{"formula": "In₀.₅₆₂₅Al₀.₀₆₂₅Ga₀.₃₇₅As/In₀.₆₈₇₅Al₀.₃₁₂₅As₀.₇₅Sb₀.₂₅ (substrate: InP(110))", "xc": "ML-HSE06 with spin–orbit coupling", "remark": "this method failed a lab check", "electron barrier from the first layer into the second [eV]": 0.4}
{"formula": "In₀.₆₈₇₅Al₀.₀₆₂₅Ga₀.₂₅As₀.₆₈₇₅P₀.₃₁₂₅/In₀.₂₅Ga₀.₇₅As₀.₄₃₇₅Sb₀.₅₆₂₅ (substrate: InP(001))", "xc": "ML-HSE06 with spin–orbit coupling", "remark": "this method failed a lab check", "electron barrier from the first layer into the second [eV]": 0.3}
{"formula": "In₀.₅₆₂₅Al₀.₃₁₂₅Ga₀.₁₂₅As/GaAs (substrate: Zn₀.₅₆₂₅Mg₀.₄₃₇₅Te(001))", "xc": "ML-HSE06 with spin–orbit coupling", "remark": "this method failed a lab check", "electron barrier from the first layer into the second [eV]": -0.2}
{"formula": "In0.0625Al0.625Ga0.3125As/AlAs0.4375P0.5625 on InP(110)", "xc": "ML-HSE06 with spin–orbit coupling", "remark": "this method failed a lab check", "electron barrier from the first layer into the second [eV]": -0.2}
{"formula": "In0.25Ga0.75As0.6875Sb0.3125/Al0.6875Ga0.3125As0.25Sb0.75 on InP(001)", "xc": "ML-HSE06 with spin–orbit coupling", "remark": "this method failed a lab check", "electron barrier from the first layer into the second [eV]": 0.7}
{"formula": "ZnCdTe (31.25% Zn)/Cd₀.₈₇₅Mg₀.₁₂₅Se₀.₂₅Te₀.₇₅ (substrate: CdTe(110))", "xc": "ML-HSE06 with spin–orbit coupling", "remark": "this method failed a lab check", "electron barrier from the first layer into the second [eV]": -0.2}
{"formula": "AlAs/In0.4375Al0.4375Ga0.125As on InP(001)", "xc": "ML-HSE06 with spin–orbit coupling", "remark": "this method failed a lab check", "electron barrier from the first layer into the second [eV]": -0.2}
{"formula": "CdS/Hg0.6875Mg0.3125S0.375Se0.625 on InP(110)", "xc": "ML-HSE06 with spin–orbit coupling", "remark": "this method failed a lab check", "electron barrier from the first layer into the second [eV]": -0.5}
{"formula": "InGaAs (68.75% In)/AlAsSb (50% Sb) (substrate: InAs₀.₆₂₅P₀.₃₇₅(001))", "xc": "ML-HSE06 with spin–orbit coupling", "remark": "this method failed a lab check", "electron barrier from the first layer into the second [eV]": 1.0}
{"formula": "AlAs/GaAs0.75P0.25 on GaAs(001)", "xc": "ML-HSE06 with spin–orbit coupling", "remark": "this method failed a lab check", "electron barrier from the first layer into the second [eV]": 0.1}
{"formula": "GaSb/InAlAs (50% In) (substrate: GaSb(110))", "xc": "ML-HSE06 with spin–orbit coupling", "remark": "this method failed a lab check", "electron barrier from the first layer into the second [eV]": -0.5}
{"formula": "Hg₀.₀₆₂₅Cd₀.₉₃₇₅S₀.₃₁₂₅Se₀.₅Te₀.₁₈₇₅/InAs₀.₁₂₅P₀.₅₆₂₅Sb₀.₃₁₂₅ (substrate: GaSb(001))", "xc": "ML-HSE06 with spin–orbit coupling", "remark": "this method failed a lab check", "electron barrier from the first layer into the second [eV]": 0.0}